Approximate values: calculated results with some random noise added.

The approximate DFT-HSE06 functional places the complex binding energy for neutral defects (energy cost of separating the pair) for phosphorus on the silicon site neighboring gallium on the silicon site (PSi–GaSi) in α-quartz SiO2 (P3221) at 6.68 eV.
For reference, the approximate DFT-HSE06 E(dopant in Al0.25Ga0.75N) − E(dopant in GaN) for a substitutional Sn impurity (Al or Ga site) at the Al0.25Ga0.75N/GaN(0001) interface (2.85 × 10¹⁴ atoms per square centimeter) is 0.22 eV.
This section concerns Cu Σ3(110) twist GB (form 2) with S_i (site 3) + Cu vacancy (tight site), whose segregation energy per defect in approximate r2SCAN (VASP, on a learned potential's structure, coarse mesh) is about -0.98 eV.
System: the In0.5Al0.5P/In0.5Ga0.5P(001) interface; functional: approximate DFT-HSE06; conduction band discontinuity ΔEc (positive if higher in In0.5Al0.5P): about 0.11 eV.
Density functional theory with approximate r2SCAN+rVV10 with HSE06 band edges puts the valence band discontinuity ΔEv (positive if higher in the film) for an yttrium fluorosulfide (10-10) (P63/mmc)/silicon diselenide (010) (Ibam) heterostructure at about -1.07 eV.
Note on 1L-magnesium hydroxide/1L-cadmium bromide: conduction band discontinuity ΔEc (positive if higher in the top layer) with approximate r2SCAN+rVV10 with HSE06 band edges is 2.48 eV.
Density functional theory with approximate DFT-HSE06 puts the metastable trap level Et − Ev (0/−1) for oxygen on the nitrogen site neighboring germanium on the silicon site (ON–GeSi) in β-Si3N4 at about 2.08 eV.
